README: all listed values are machine-learned estimates of what the stated method would give and should not be cited as calculations or measurements. Some random noise has been added.

This section concerns one N atom in an interstitial position at the Ni3B/Si(110) interface (remark: an idealized interface), whose segregation energy in estimated r2SCAN is about -1.3 eV.
For the segregation energy (minimum dopant energy over interface sites minus its energy within the semiconductor) for an interstitial H atom in the interfacial region of Zr5Si3/Ge(110) (remark: an idealized interface), the estimated r2SCAN value is -2.1 eV.
If estimated HSE06 is used for a single Sc atom replacing Si directly beside a single Ni atom replacing Si in orthorhombic Si2N2O, the resulting association energy (energy released on pairing, with all species neutral) is 1.22 eV.
The entry for substitutional B on the Si site at the boundary between Si(001) and a film of Cu3Se2 (remark: an idealized interface) records the estimated r2SCAN bulk-to-interface segregation energy as -0.35 eV.
With the estimated r2SCAN functional, the relaxed work of adhesion for Sb(0001) bonded to rock salt-type NaCl(001) with 11.3 atoms/nm² of Cl in between (remark: not checked against measurements) works out to 0.1 J/m2.
In estimated HSE06, the defect-pair binding energy (all species neutral, positive for attraction) associated with one Ni atom in an interstitial position as a nearest neighbour of the S-on-O substitution in rock-salt MgO is about 0.7 eV.
Next is an interstitial Pd atom in the interfacial region of Hf3Ge2/Si(001) (remark: an idealized interface), where estimated r2SCAN puts the bulk-to-interface segregation energy at about -1.7 eV.
Estimated HSE06 binding energy (energy released when two neutral defects form a neutral pair) for a defect pair in rutile SnO2 with a single Bi atom replacing O next to the O vacancy: 1.5 eV.
For the Ta interstitial at the interface between Yb and Si(111) (remark: an idealized interface), we find the estimated r2SCAN solute segregation energy (energy with the dopant at its preferred interface site less that with it in the semiconductor) to be about -1.5 eV.
The value we adopt for the estimated HSE06 binding energy (separated minus paired, all defects neutral) of the nearest-neighbour configuration of the Pd_Si substitutional defect and Au on the Si sublattice in SiGe (F-43m) is 0.4 eV.
Question: For interstitial Cr paired with the C_i defect at nearest-neighbour distance in silicon (remark: all defects neutral), what is the pairwise binding energy in estimated HSE06? Answer: about 1.5 eV.
[estimated HSE06] The pair binding energy (energy of the isolated neutral defects minus that of the neutral pair) for the nearest-neighbour configuration of the Nb_i defect and the Mo_i defect in silicon is 0.8 eV.
Estimated HSE06 predicts the binding energy (energy released when two neutral defects form a neutral pair) for an adsorbed Zr atom paired with C at a site normally held by S at nearest-neighbour distance in monolayer WS2 to be about 4.4 eV.
